Properties predicted by machine learning for known or invented materials.

| Formula | Symmetry | System | Theory | Remark | Result |
|---|---|---|---|---|---|
| Ag3In | Pmmn | - | ML-PBEsol + SOC | - | intrinsic resistivity at 300 K 6 μΩ-cm |
| Y6Ti10Al3Ga3N13 | Amm2 | - | ML-DFT (r2SCAN) | - | predicted energy band gap 0.0 eV |
| LaYCo4SnGeP2 | P1 | - | ML-DFT (r2SCAN) | - | B_0 118 GPa |
| SrMg2Bi2 (0001)/ZrRh3 (110) | - | - | ML-r2SCAN+rVV10 | this method failed a lab check | work of interfacial separation 3.0 J/m² |
| Sr4Al6O12S | I-43m | at 300 K | ML-DFT (r2SCAN) | - | isotope-pure lattice thermal conductivity (LTC) 1.9 W/mK |
| MgMoO4 | P2/c | Ni in an interstitial position | an ML model of the study of a defect (r2SCAN, against HSE06's band edges) | further charges may be stable | mid-gap defect formation energy in the most favourable chemical-potential limit -0.7 eV |
| CaAl2SnN4 | Pmn21 | - | ML-DFT (r2SCAN) | without LO-TO splitting | highest phonon wavenumber at q = 0 (without LO–TO splitting) 761 cm^-1 |
| Ba16Ni8Ir7Rh | Pmmm | - | ML-r2SCAN+rVV10 | - | heat of formation -0.1 eV per atom |
| BiTi4S8 | F-43m | neutral S vacancy, S-rich conditions | ML-DFT (r2SCAN) | - | formation energy 2.3 eV |
| junction between MgS0.75Se0.125Te0.125 and AlP0.125As0.875 on GaAs(110) | - | - | ML-HSE06 + SOC | this method failed a lab check | ΔE_c (AlAs0.875P0.125 relative to MgS0.75Se0.125Te0.125) -0.2 eV |
| bilayer Hg5S2I6 | - | - | ML-r2SCAN+rVV10 | this method failed a lab check | interlayer separation energy 0.27 J/m² |
| WIr on Si(110) | - | - | ML-r2SCAN with HSE06 band edges | this method failed a lab check | Schottky barrier Φ_n 0.6 eV |